Machine-learning estimates, not calculations

compound & space group & case & method & remark & result \\
\hline
bixbyite In2O3 & Ia-3 & Ca on In's site next to S on O's site & surrogate HSE & shallow levels aren't counted & ε(1+/1-) − Ev 2.1 eV \\
theta-Al2O3 & - & Br atom occupying an O lattice site next to a Ti atom occupying an Al lattice site (Br_O–Ti_Al) & ML-estimated HSE & shallow levels aren't counted & ε(2+/1+) − Ev 2.92 eV \\
rutile GeO2 & - & Ge on the O site next to an interstitial vanadium atom & ML-estimated HSE & - & pair binding energy (Ge_O′ + vanadium_i•• -> (Ge_O–vanadium_i)•, positive if bound) 2.81 eV \\
diamond (C) & - & substitutional Mg next to an interstitial Cu atom (Mg_C–Cu_i) & surrogate HSE & shallow levels aren't counted & acceptor ionization energy (0/1-) 2.34 eV \\
rutile (TiO2) & - & Hf atom occupying a Ti lattice site next to a Si atom occupying a Ti lattice site (Hf_Ti–Si_Ti) & ML-predicted HSE & - & pair binding energy (Fermi level at the host's own trapped hole's level, positive if bound) 0 eV \\
wurtzite AlN & P63mc & As atom occupying a N lattice site next to a Be atom occupying an Al lattice site (As_N–Be_Al) & ML-estimated HSE & - & pair binding energy (neutral defects, positive if bound) 1.89 eV \\
beta-Si3N4 & - & Ca atom occupying a Si lattice site next to a Ga atom occupying a Si lattice site (Ca_Si–Ga_Si) & estimated HSE & shallow levels aren't counted & ε(2-/3-) − Ev 2.72 eV \\
monoclinic ZrO2 & - & Ti atom occupying a Zr lattice site next to an interstitial K atom (Ti_Zr–K_i) & estimated HSE & - & pair binding energy (neutral defects, positive if bound) 2.15 eV \\
4H-SiC & P63mc & Cd on C's site next to interstitial O & ML-predicted HSE & - & pair binding energy (neutral defects, positive if bound) 1.42 eV \\
ferroelectric orthorhombic HfO2 & - & Lu atom occupying a Hf lattice site next to an interstitial Cu atom (Lu_Hf–Cu_i) & ML-estimated HSE & shallow levels aren't counted & ε(0/2-) − Ev 5.05 eV \\
β-Ga2O3 & - & Cd atom occupying a Ga lattice site next to a Se atom occupying an O lattice site (Cd_Ga–Se_O) & surrogate HSE & shallow levels aren't counted & ε(1+/1-) − Ev 1.93 eV \\
YOF & R-3m & Au migration by the interstitial mechanism, rhombohedral, charge -1 & estimated r²SCAN & - & migration barrier 1.3 eV \\
wurtzite BeO & - & diffusion of O-site Te via O vacancies, charge state +1 & ML-predicted r²SCAN & - & migration barrier 4.49 eV \\
diamond-cubic Ge & Fd-3m & Sb on Ge's site next to interstitial K & estimated HSE & - & pair binding energy (neutral defects, positive if bound) -0.07 eV \\
bixbyite Sc2O3 & - & La atom occupying a Sc lattice site next to a Li atom occupying a Sc lattice site (La_Sc–Li_Sc) & ML-predicted HSE & - & pair binding energy (neutral defects, positive if bound) 0.83 eV \\
hexagonal BN & - & vacancy on the N sublattice next to an interstitial Ni atom (V_N–Ni_i) & ML-predicted HSE & - & pair binding energy (EF = Ev + Eg/2, positive if bound) 2.31 eV \\
InGaZnO4 & P2/m & Fe atom occupying a Zn lattice site next to a Ti atom occupying a Ga lattice site (Fe_Zn–Ti_Ga), an ordered alloy & ML-predicted HSE & - & pair binding energy (neutral defects, positive if bound) 0.13 eV \\
HfZrO4 & Pc & B atom occupying a Hf lattice site next to an Y atom occupying a Hf lattice site (B_Hf–Y_Hf), an ordered alloy & ML-HSE & - & pair binding energy (B_Hf• + Y_Hf× -> (B_Hf–Y_Hf)•, positive if bound) 1.29 eV \\
zincblende ZnSe & - & N atom occupying a Se lattice site next to a Ti atom occupying a Zn lattice site (N_Se–Ti_Zn) & surrogate HSE & - & pair binding energy (EF = Ev + Eg/2, positive if bound) 1.01 eV \\
wurtzite GaN & - & diffusion of Ga-site Ta via Ga vacancies, charge state -1 & surrogate HSE & - & migration barrier 2.65 eV \\
alpha-quartz SiO2 & P3221 & Be on Si's site next to Zr on Si's site & ML-estimated HSE & shallow levels aren't counted & Ec − ε(1-/2-) 4.45 eV \\
cubic AlAs & - & Ti atom occupying an Al lattice site next to an As interstitial (Ti_Al–As_i) & surrogate HSE & - & pair binding energy (Ti_Al× + As_i× -> (Ti_Al–As_i)×, positive if bound) 1.18 eV \\
2H-WSe2 & P63/mmc & P atom occupying a Se lattice site next to a Zr atom occupying a W lattice site (P_Se–Zr_W) & ML-predicted HSE & - & pair binding energy (P_Se′ + Zr_W′ -> (P_Se–Zr_W)′′, positive if bound) -0.39 eV \\
zinc-blende GaAs & F-43m & Zn on Ga's site next to interstitial Cu & ML-HSE & - & pair binding energy (Zn_Ga′ + Cu_i• -> (Zn_Ga–Cu_i)×, positive if bound) 0.51 eV \\
rutile SnO2 & - & Ga atom occupying a Sn lattice site next to a Mn atom occupying a Sn lattice site (Ga_Sn–Mn_Sn) & ML-estimated HSE & shallow levels aren't counted & ε(2+/1+) − Ev 0.35 eV \\
ZrSiO4 & I41/amd & B on Si's site next to Sc on Zr's site & surrogate HSE & shallow levels aren't counted & ε(1-/2-) − Ev 1.6 eV \\
romarchite (SnO) & - & vacancy on the O sublattice next to an interstitial Be atom (V_O–Be_i) & ML-HSE & - & pair binding energy (V_O× + Be_i•• -> (V_O–Be_i)••, positive if bound) 0.96 eV \\
HfSiO4 & I41/amd & Mn atom occupying a Si lattice site next to Si on the Hf site (Mn_Si–Si_Hf) & ML-HSE & - & pair binding energy (p-type limit, EF = Ev, positive if bound) -0.33 eV \\
tungstenite (WS2) & P63/mmc & O atom occupying a S lattice site next to a Si atom occupying a S lattice site (O_S–Si_S) & estimated HSE & - & pair binding energy (O_S× + Si_S′′ -> (O_S–Si_S)′′, positive if bound) 0.06 eV \\
diamond-cubic Si & - & As hopping between interstitial positions, charge state +3 & ML-HSE & - & migration barrier 1.34 eV \\
orthorhombic Si2N2O & - & Sr hopping between interstitial positions, charge state +2 & ML-r²SCAN & - & migration barrier 1.14 eV \\
zincblende SiGe & F-43m & Al atom occupying a Si lattice site next to a S atom occupying a Ge lattice site (Al_Si–S_Ge), an ordered alloy & estimated HSE & - & pair binding energy (Al_Si′ + S_Ge× -> (Al_Si–S_Ge)′, positive if bound) 0.74 eV \\